Surrogate-model predictions

At the ML-predicted HSE06 level, Cu at an interstitial site and the Co_Si substitutional defect on neighbouring sites in 4H-SiC (remark: shallow levels aren't counted) shows a location of ε(+1/0) above the valence band edge of 0.6 eV.
At the ML-predicted HSE06 level, Re on Al's site next to Ti on Al's site in α-Al2O3 (remark: shallow levels aren't counted) shows a thermodynamic charge transition level (0/-1) from the valence band of 5.95 eV.
According to ML-predicted HSE06, the N interstitial as a nearest neighbour of substitutional La on the Zn site in wurtzite ZnO in P63mc (remark: shallow levels aren't counted) has a (+1/0) level measured from the valence band maximum of 1.09 eV.
According to ML-predicted HSE06, the 1NN complex of an extra Fe atom between lattice sites with Na at a site normally held by B in cubic BN (remark: shallow levels aren't counted) has a ε(-1/-2) − E_V of 5.67 eV.
At the ML-estimated HSE06 level, Ga on As's site next to interstitial K in zinc-blende GaAs in F-43m (remark: shallow levels aren't counted) shows a thermodynamic charge transition level (0/-1) from the valence band of 0.41 eV.
At the ML-predicted HSE06 level, a complex of a lithium atom occupying a scandium site and magnesium on the scandium site in bixbyite Sc2O3 (remark: shallow levels aren't counted) shows a transition level above valence band (-1/-3) of 1.68 eV.
At the estimated HSE06 level, the Br_O-N_O pair in hafnon, HfSiO4 (remark: shallow levels aren't counted) shows a ε(+5/+3) referenced to the valence band edge of 0.54 eV.
According to ML-estimated HSE06, a complex of an I_O substitution and an extra, interstitial fluorine atom in hexagonal La2O3 in P-3m1 (remark: shallow levels aren't counted) has a ε(+3/+2) − E_V of 0.58 eV.
At the ML-estimated HSE06 level, one Si atom in place of a host N atom adjacent to one O atom in place of a host N atom in wurtzite GaN in P63mc (remark: shallow levels aren't counted) shows a E(+2/+1) − E_VBM of 0.78 eV.
At the ML-predicted HSE06 level, F at an interstitial site with one Ti atom in place of a host In atom as its nearest neighbour in crystalline InGaZnO4, with Ga and Zn ordered in rows (remark: shallow levels aren't counted) shows a position of the +2/+1 level above the VBM of 0.12 eV.
At the ML-predicted HSE06 level, a complex of Si on the Ge sublattice and a single S atom replacing O at nearest-neighbour separation in rutile GeO2 (remark: shallow levels aren't counted) shows a +2/0 ionization level above the VBM of 0.95 eV.
According to surrogate HSE06, Na on Mo's site next to Si on Mo's site in bulk 2H-MoS2 (remark: shallow levels aren't counted) has a ε(-2/-3) above the valence band maximum of 1.07 eV.
At the estimated HSE06 level, the nearest-neighbour pair of Cu at a site normally held by Sn and a single P atom replacing Sn in litharge-type SnO (remark: shallow levels aren't counted) shows a (+1/0) level measured from the valence band maximum of 0.18 eV.
At the ML-HSE06 level, substitutional Si on the Hf sublattice beside I on the O site in monoclinic HfO2 in P21/c (remark: shallow levels aren't counted) shows a thermodynamic +1/-1 level above the valence band of 4.82 eV.
According to ML-estimated HSE06, K on Ga's site next to Sr on In's site in In0.5Ga0.5As, with In and Ga in alternate (001) planes (the real alloy is mostly random) (remark: shallow levels aren't counted) has a location of ε(0/-1) above the valence band edge of 0.21 eV.
At the surrogate HSE06 level, interstitial K directly beside substitutional Au on the Si site in c-Si (remark: shallow levels aren't counted) shows a 0/-1 level, VBM-referenced of 0.84 eV.
According to surrogate HSE06, a nearest-neighbor pair of a nickel atom at an interstitial site and an extra, interstitial nickel atom in zinc-blende ZnS (remark: shallow levels aren't counted) has a +2/+1 ionization level above the VBM of 1.01 eV.
At the ML-HSE06 level, Al at an interstitial site directly beside Mo at a site normally held by Al in zinc-blende AlAs (remark: shallow levels aren't counted) shows a (+3/+2) level measured from the valence band maximum of 0.26 eV.
According to ML-predicted HSE06, an iron atom at an interstitial site beside tin replacing a tungsten atom in 2H-WSe2 in P63/mmc (remark: shallow levels aren't counted) has a 0/-1 ionization level above the VBM of 1.19 eV.
At the ML-estimated HSE06 level, the nearest-neighbour configuration of In occupying one Ge site and Cl on the Ge sublattice in germanium (remark: shallow levels aren't counted) shows a +1/0 charge-state transition energy above the VBM of 0.49 eV.
At the estimated HSE06 level, Zr on the Y sublattice and a single Ag atom replacing Y side by side in bixbyite Y2O3 (remark: shallow levels aren't counted) shows a ε(0/-1) referenced to the valence band edge of 1.57 eV.
According to surrogate HSE06, Ca replacing a Si atom paired with a Mg atom occupying a Si site in sinoite (Si2N2O) (remark: shallow levels aren't counted) has a (+2/+1) level measured from the valence band maximum of 0 eV.
At the ML-estimated HSE06 level, Al on Zr's site next to C on Zr's site in monoclinic ZrO2 (remark: shallow levels aren't counted) shows a transition level above valence band (-1/-3) of 4.35 eV.
According to surrogate HSE06, As on Ti's site next to interstitial vanadium (V, which isn't a vacancy) in rutile TiO2 in P42/mnm (remark: shallow levels aren't counted) has a trap level E_t − E_v (4+/3+) of 2.02 eV.
At the surrogate HSE06 level, the Ga_Al-Nb_Al complex in rhombohedral LaAlO3 (remark: shallow levels aren't counted) shows a ε(+2/+1) referenced to the valence band edge of 3.77 eV.
At the ML-estimated HSE06 level, the Ag_Al-As_N pair in wurtzite AlN in P63mc (remark: shallow levels aren't counted) shows a position of the +3/+2 level above the VBM of 0.56 eV.
At the ML-predicted HSE06 level, the O_F-N_i pair in CaF2 in Fm-3m (remark: shallow levels aren't counted) shows a +1/0 ionization level above the VBM of 3.5 eV.
At the surrogate HSE06 level, a Te vacancy next to interstitial C in ZnTe in F-43m (remark: shallow levels aren't counted) shows a -1/-2 level relative to the VBM of 1.72 eV.
According to estimated HSE06, substitutional Nb on the C site with one N atom in place of a host C atom as its nearest neighbour in diamond (remark: shallow levels aren't counted) has a position of the 0/-1 level above the VBM of 4.69 eV.
According to ML-HSE06, Te occupying one As site and one Ag atom in place of a host B atom on neighbouring sites in zinc-blende BAs (remark: shallow levels aren't counted) has a +1/0 thermodynamic level (from VBM) of 0.3 eV.
At the estimated HSE06 level, P on O's site next to interstitial Cu in α-quartz SiO2 in P3221 (remark: shallow levels aren't counted) shows a location of ε(+3/+2) above the valence band edge of 0.73 eV.